Q: What does ML-r²SCAN+rVV10 with HSE06 band edges give for Ibam SiSe2(110) on Pmna PdP2O6(010)?
A: The band offset VBM(SiSe2) − VBM(PdP2O6) is 1.95 eV.

Q: What does ML-HSE06 hybrid DFT give for ScGeSeF5 (No. 74)?
A: The enthalpy of formation is -2.83 eV atom⁻¹.

Task: estimate the ML-r²SCAN+rVV10 result for the Al(111) [Fm-3m]/CuGaSe2(110) [I-42d] interface (remark: this method failed a lab check).
Answer: work of separation W_sep 0.83 J m⁻²

Task: estimate the ML-r²SCAN+rVV10 result for Al3Sc(111) on Y2SiO5(001) (X2 oxyorthosilicate structure) (remark: this method failed a lab check).
Answer: work of separation W_sep 1.08 J m⁻²

Q: What does ML-r²SCAN+rVV10 give for melt-quenched amorphous zinc tin indium oxide (Sn/(Zn+Sn+In) = 0.16, In/(Zn+Sn+In) = 0.1) (remark: a learned potential made the glass)?
A: The formation energy per atom is -1.62 eV atom⁻¹.

Q: What does ML-r²SCAN+rVV10 give for the HfN(100) [Fm-3m]/ScNiSb(110) [F-43m] interface (remark: this method failed a lab check)?
A: The work of separation W_sep is 1.95 J m⁻².

Q: What does ML-r²SCAN+rVV10 give for melt-quenched amorphous Zn0.4Ge0.35Ga0.15W0.1O1.62 (remark: a learned potential made the glass)?
A: The elastic modulus is 73 GPa.

Q: What does an ML model of a dielectric-dependent hybrid + spin-orbit coupling give for the junction between β-Fe0.75Lu0.25GaO3 and β-Al1.25Ga0.75O3, pseudomorphic on β-Ga2O3(001) (remark: this method failed a lab check)?
A: The band offset CBM(β-Al1.25Ga0.75O3) − CBM(β-Fe0.75Lu0.25GaO3) is 0.99 eV.

Task: estimate the ML-r2SCAN meta-GGA result for LaMgCu (No. 189).
Answer: bulk modulus B_0 50.7 GPa

Q: What does an ML model of a dielectric-dependent hybrid + spin-orbit coupling give for the junction between Sr0.5Pb0.5HfO3 and AgTaO3, pseudomorphic on SrTiO3(001) (remark: this method failed a lab check)?
A: The band offset CBM(AgTaO3) − CBM(Sr0.5Pb0.5HfO3) is -1.03 eV.

Task: estimate the ML-r2SCAN meta-GGA result for Zn2Si (Fm-3m).
Answer: direction-averaged coefficient of linear thermal expansion (CLTE) at room temperature 17.7 ppm/K

Q: What does ML-r²SCAN+rVV10 with HSE06 band edges give for the Zr2InN(10-10) [P63/mmc]/AlN(11-20) [P63mc] interface (remark: this method failed a lab check)?
A: The Schottky barrier height for electrons is 2.51 eV.

Task: estimate the ML model of a dielectric-dependent hybrid + spin-orbit coupling result for the junction between β-In0.25Ga1.75O3 and β-AlIn0.5Ga0.5O3, pseudomorphic on β-Al1.5In0.5O3(001) (remark: this method failed a lab check).
Answer: band offset CBM(β-AlIn0.5Ga0.5O3) − CBM(β-In0.25Ga1.75O3) 0.28 eV

Task: estimate the ML-r2SCAN meta-GGA result for NaLiGd2O4 (P-6m2).
Answer: estimated bandgap energy 3.97 eV

Q: What does ML-GGA-PBEsol give for Ta4Pt5Sn4Ge (No. 2)?
A: The enthalpy of formation is -0.48 eV atom⁻¹.

Q: What does ML-r²SCAN+rVV10 give for SrCuInSe3 (No. 11)?
A: The conduction-band effective mass is 0.238 m0.

Q: What does ML-r2SCAN meta-GGA give for TbZr3CuSi3Te14 (No. 2)?
A: The clamped-ion permittivity ε_∞ computed with the r2SCAN functional is 10.9.

Task: estimate the ML-r2SCAN meta-GGA result for amorphous Y47Si42Al11 oxide (remark: a learned potential made the glass).
Answer: zero-frequency dielectric constant 10.9

Q: What does ML-HSE06 hybrid DFT give for V2MoO8 (Cm)?
A: The ε_∞ is 5.20.

Q: What does ML-r²SCAN+rVV10 with HSE06 band edges give for Im-3m Mo(110) on F-43m BeSe(110) (remark: this method failed a lab check)?
A: The Schottky barrier height for electrons is 1.12 eV.

Q: What does ML-r2SCAN meta-GGA give for Cs6Eu3Zr15V12O44 (No. 3)?
A: The bulk modulus B_0 is 97 GPa.

Q: What does ML-r2SCAN meta-GGA give for AlCu/a-HfO2 (remark: a learned potential made the glass; this method failed a lab check)?
A: The effective workfunction Φ_eff is 3.57 eV.

Q: What does ML-r2SCAN meta-GGA give for Sr in Ru at 550 K?
A: The grain boundary segregation free energy is -1.68 eV.

Task: estimate the ML-HSE06 hybrid DFT result for Na4Hf3S8 (C2).
Answer: estimated bandgap energy 2.67 eV